# Neural-network predictions for materials that may not exist (not simulated directly)

β-AlGa0.75In0.25O3/β-Al1.25In0.25Ga0.5O3 heterojunction (substrate: β-AlIn0.5Ga0.5O3(010)) by an ML model of a dielectric-dependent hybrid with spin–orbit coupling (remark: this method failed a lab check) => hole barrier from the first layer into the second 0.07 eV
β-Al0.25In0.25Ga1.5O3/β-Al0.75In0.5Ga0.75O3 heterojunction (substrate: β-Al0.75Ga1.25O3(001)) by an ML model of a dielectric-dependent hybrid with spin–orbit coupling (remark: this method failed a lab check) => hole barrier from the first layer into the second -0.12 eV
barium germanate/Ca0.5Sr0.5ZrO3 heterojunction (substrate: K0.5Na0.5NbO3(001)) by an ML model of a dielectric-dependent hybrid with spin–orbit coupling (remark: this method failed a lab check) => hole barrier from the first layer into the second 0.52 eV
BaTiO3/Sr0.5Ca0.5Sn0.25Ti0.75O3 on La0.5Y0.5Al0.25Lu0.75O3(001) by an ML model of a dielectric-dependent hybrid with spin–orbit coupling (remark: this method failed a lab check) => hole barrier from the first layer into the second 0.37 eV
potassium tantalate/LaIn0.25Al0.75O3 heterojunction (substrate: SrTiO3(001)) by an ML model of a dielectric-dependent hybrid with spin–orbit coupling (remark: this method failed a lab check) => hole barrier from the first layer into the second -0.14 eV
potassium tantalate/strontium zirconate heterojunction (substrate: PbTiO3(001)) by an ML model of a dielectric-dependent hybrid with spin–orbit coupling (remark: this method failed a lab check) => hole barrier from the first layer into the second 0.17 eV
SrZr0.5Hf0.5O3/LaScO3 on YInO3(001) by an ML model of a dielectric-dependent hybrid with spin–orbit coupling (remark: this method failed a lab check) => hole barrier from the first layer into the second -0.55 eV
BaTi0.75Sn0.25O3/bismuth indate heterojunction (substrate: SrHfO3(001)) by an ML model of a dielectric-dependent hybrid with spin–orbit coupling (remark: this method failed a lab check) => hole barrier from the first layer into the second -0.68 eV
SrTi0.75Ge0.25O3/AgTaO3 on KTa0.75Nb0.25O3(001) by an ML model of a dielectric-dependent hybrid with spin–orbit coupling (remark: this method failed a lab check) => hole barrier from the first layer into the second -0.32 eV
β-Al0.5In0.25Ga1.25O3/β-Al1.25In0.25Ga0.5O3 heterojunction (substrate: β-Al0.5Ga1.5O3(010)) by an ML model of a dielectric-dependent hybrid with spin–orbit coupling (remark: this method failed a lab check) => hole barrier from the first layer into the second 0.26 eV
β-Al0.75Ga1.25O3/β-Al1.25Ga0.75O3 on β-Al0.5Ga1.5O3(−201) by an ML model of a dielectric-dependent hybrid with spin–orbit coupling (remark: this method failed a lab check) => hole barrier from the first layer into the second 0.17 eV
lanthanum scandate/BiLu0.75In0.25O3 heterojunction (substrate: CaZrO3(001)) by an ML model of a dielectric-dependent hybrid with spin–orbit coupling (remark: this method failed a lab check) => hole barrier from the first layer into the second -0.99 eV
KNbO3/LaAl0.25Sc0.75O3 on Sr0.5Pb0.5Zr0.5Sn0.5O3(001) by an ML model of a dielectric-dependent hybrid with spin–orbit coupling (remark: this method failed a lab check) => hole barrier from the first layer into the second 0.31 eV
Ba0.5Sr0.5ZrO3/NaNbO3 on BaSnO3(001) by an ML model of a dielectric-dependent hybrid with spin–orbit coupling (remark: this method failed a lab check) => hole barrier from the first layer into the second -0.67 eV
sodium antimonate/Pb0.5Ba0.5TiO3 heterojunction (substrate: PrScO3(001)) by an ML model of a dielectric-dependent hybrid with spin–orbit coupling (remark: this method failed a lab check) => hole barrier from the first layer into the second -1.33 eV
barium stannate/lanthanum scandate heterojunction (substrate: SrSnO3(001)) by an ML model of a dielectric-dependent hybrid with spin–orbit coupling (remark: this method failed a lab check) => hole barrier from the first layer into the second -0.62 eV
β-Al0.5In0.25Ga1.25O3/β-Al1.25In0.5Ga0.25O3 heterojunction (substrate: β-Ga2O3(001)) by an ML model of a dielectric-dependent hybrid with spin–orbit coupling (remark: this method failed a lab check) => hole barrier from the first layer into the second 0.18 eV
potassium niobate/Ca0.5Pb0.5Hf0.25Ge0.75O3 heterojunction (substrate: Ca0.5Pb0.5HfO3(001)) by an ML model of a dielectric-dependent hybrid with spin–orbit coupling (remark: this method failed a lab check) => hole barrier from the first layer into the second -0.68 eV
BiSc0.25Al0.75O3/lanthanum aluminate heterojunction (substrate: Ba0.5Pb0.5TiO3(001)) by an ML model of a dielectric-dependent hybrid with spin–orbit coupling (remark: this method failed a lab check) => hole barrier from the first layer into the second 0.67 eV
potassium tantalate/SrTi0.25Hf0.75O3 heterojunction (substrate: SrHfO3(001)) by an ML model of a dielectric-dependent hybrid with spin–orbit coupling (remark: this method failed a lab check) => hole barrier from the first layer into the second 0.28 eV
β-Al1.25In0.25Ga0.5O3/β-AlGa0.75In0.25O3 heterojunction (substrate: β-Al0.5Ga1.5O3(001)) by an ML model of a dielectric-dependent hybrid with spin–orbit coupling (remark: this method failed a lab check) => hole barrier from the first layer into the second -0.08 eV
silver niobate/Sr0.5Ba0.5TiO3 heterojunction (substrate: Ba0.5Pb0.5TiO3(001)) by an ML model of a dielectric-dependent hybrid with spin–orbit coupling (remark: this method failed a lab check) => hole barrier from the first layer into the second 0.45 eV
lead zirconate/SrTi0.5Hf0.5O3 heterojunction (substrate: BaSn0.5Ge0.5O3(001)) by an ML model of a dielectric-dependent hybrid with spin–orbit coupling (remark: this method failed a lab check) => hole barrier from the first layer into the second 1.06 eV
Ag0.5K0.5TaO3/Ca0.5Ba0.5SnO3 heterojunction (substrate: BaSn0.75Ge0.25O3(001)) by an ML model of a dielectric-dependent hybrid with spin–orbit coupling (remark: this method failed a lab check) => hole barrier from the first layer into the second 0.72 eV